A fitted model's guesses for materials that may not exist.

Crystal; Method; Remark; Result
AlAs0.0625Sb0.9375/In0.0625Ga0.9375As0.4375P0.5625 on GaAs(001); ML-HSE06 with spin–orbit coupling; this method failed a lab check; VBO (AlAs₀.₀₆₂₅Sb₀.₉₃₇₅ − In₀.₀₆₂₅Ga₀.₉₃₇₅As₀.₄₃₇₅P₀.₅₆₂₅) 0.82 eV
Zn₀.₅Cd₀.₅Se₀.₉₃₇₅Te₀.₀₆₂₅/Al₀.₁₂₅Ga₀.₈₇₅As₀.₅₆₂₅Sb₀.₄₃₇₅ heterojunction (substrate: GaAs(001)); ML-HSE06 with spin–orbit coupling; this method failed a lab check; VBO (Zn₀.₅Cd₀.₅Se₀.₉₃₇₅Te₀.₀₆₂₅ − Al₀.₁₂₅Ga₀.₈₇₅As₀.₅₆₂₅Sb₀.₄₃₇₅) -1.14 eV